# Predictions of a model fitted to DFT for real and hypothetical materials (not calculations)

According to ML-r²SCAN+rVV10, without spin-orbit coupling, averaged at 300 K, over all directions, orthorhombic Dy3CoS6 (Cmc2_1, No. 36) has an avg. m_h* of 2.1 m0.

At the ML-r²SCAN+U level, orthorhombic NdRe2O5 (Pbam, No. 55) shows a hole eff. mass of 4 m0.

According to ML-r²SCAN+rVV10, monoclinic Na2HgF3Br (Cm, No. 8) has a hole eff. mass of 3.1 m0.

According to ML-r²SCAN+rVV10, C14H12P2O5Se (P21) has a hole eff. mass of 7 m0.

According to ML-r²SCAN+U+rVV10, orthorhombic K2VBr6 (Immm, No. 71) has a hole eff. mass of 1.6 m0.

At the ML-r²SCAN level, triclinic Ba2ZnPN (P-1, No. 2) shows a hole eff. mass of 0.6 m0.

According to ML-r²SCAN, K7Al2H2PdF14 (C2/c) has a hole eff. mass of 29 m0.

According to ML-r²SCAN+U, RbMn(PN4)2 (P-1) has a hole eff. mass of 4 m0.

At the ML-r²SCAN+rVV10 level, triclinic Ca5Sn3S11 (P-1, No. 2) shows a hole eff. mass of 2.5 m0.

At the ML-r²SCAN level, monoclinic ordered Mg0.8Hg0.2Se (C2/m, No. 12) shows a hole eff. mass of 0.7 m0.

At the ML-r²SCAN level, monoclinic Ca2(TeO4)(OH)2 (P2_1/c, No. 14) shows a hole eff. mass of 7 m0.

At the ML-r²SCAN+rVV10, averaged at 300 K level, orthorhombic CdBe2Se3 (Fdd2, No. 43) shows an avg. m_h* of 0.7 m0.

According to ML-r²SCAN, triclinic ordered Cs1.5Na1.5P7 (P1, No. 1) has a hole eff. mass of 6 m0.

At the ML-r²SCAN level, monoclinic Mg5PaP5 (C2/m, No. 12) shows a hole eff. mass of 0.8 m0.

According to ML-r²SCAN, orthorhombic sodium nitrate (Pba2, No. 32) has a hole eff. mass of 11 m0.

According to ML-r²SCAN+rVV10, monoclinic Rb6ICl5 (C2/m, No. 12) has a hole eff. mass of 5 m0.

According to ML-r²SCAN, monoclinic ZnAlF5 (C2/c, No. 15) has a hole eff. mass of 4 m0.

At the ML-r²SCAN level, AlF3 (P42/m) shows a hole eff. mass of 6 m0.

At the ML-r²SCAN+U+rVV10 level, K2BaMnCl6 (Fm-3m) shows a hole eff. mass of 3 m0.

At the ML-r²SCAN+rVV10 level, triclinic Ge20H14O2 (P-1, No. 2) shows a hole eff. mass of 0.6 m0.

At the ML-r²SCAN+U+rVV10 level, triclinic C7H9CoNO7 (P-1, No. 2) shows a hole eff. mass of 13 m0.

According to ML-r²SCAN+rVV10, ErYO2(SeO4) (P21/m) has a hole eff. mass of 2.6 m0.

At the ML-r²SCAN+rVV10 level, C12H10Br2O6 (P21/c) shows a hole eff. mass of 5 m0.

According to ML-r²SCAN+U, LiCaCoMoO6 (I41md) has a hole eff. mass of 4 m0.